crystal, space group, method, conduction-band effective mass [mₑ]
FeIn2SiSe6, P-4, ML-r2SCAN+rVV10, 3.8
Cd5Zn3Mg2Te10, C2, ML-r2SCAN+rVV10, 0.132
InSiTeSe, R3, "ML-HSE06 with spin-orbit coupling where it matters, over all directions", 0.45
SnCuLi4O6, C2, ML-r2SCAN+U, 7.9
Rb2Mg(TeO3)2, R-3m, "ML-r2SCAN, without spin-orbit coupling, over all directions", 2.06
Fr4Li4Si3Ge2PS9, C2/c, ML-r2SCAN+rVV10, 1.38
K8EuPb3Cl16, P21, ML-r2SCAN+rVV10, 1.06
TlKSe2O7, P-1, ML-r2SCAN, 1.29
NaAmW2O8, I-4, ML-r2SCAN, 22.7
Pt2MgBaO6, P-31m, ML-r2SCAN+rVV10, 3.0
Bi3IrS6, P21/m, ML-r2SCAN+rVV10, 0.58
ordered Mg0.2Cd0.8S, R3m, ML-r2SCAN+rVV10, 0.200
K2MnSe2O8, P41212, ML-r2SCAN+U, 0.63
Y2CoCrO6, I4/mcm, ML-r2SCAN+U, 1.63
Li16Na8As7PO32, Pmn21, ML-r2SCAN+rVV10, 0.61
HfCe3K3S8, R-3m, "ML-HSE06 with spin-orbit coupling where it matters, over all directions", 0.82
Bi4Y4Te8SO3, P4/nmm, ML-HSE06+SOC, 0.157
MgCdCoGeCl8, P-3m1, ML-r2SCAN+U+rVV10, 20.3
NaBaScSi2O7, P21/m, ML-r2SCAN, 0.70
Rb6HCl2F3, C2/m, ML-r2SCAN+rVV10, 0.84
ZnMgBaO3, Cmcm, ML-r2SCAN, 0.38
FrThSe2Cl, P21/m, ML-r2SCAN+rVV10, 1.71
sodium copper trifluoride, P42mc, ML-r2SCAN, 5.1
WMn4Li16O17, R-3, ML-r2SCAN+U, 7.9
Cu2AgF5, P21/m, ML-r2SCAN+U, 10.5
TiGeSe4, Cmc21, ML-r2SCAN+rVV10, 0.74
Ca10TeSeS8, P3, ML-r2SCAN+rVV10, 0.48
HgCu3Fe4Cl16, Imm2, ML-r2SCAN+U+rVV10, 12.0
Zn2MnSiO6, P21, ML-r2SCAN+U, 3.9
MoCdLa2O6, P21/c, ML-r2SCAN+U, 9.0
C16H10S2, P-1, ML-r2SCAN+rVV10, 3.1
Au4RhTl3F24, Fmm2, ML-r2SCAN, 1.32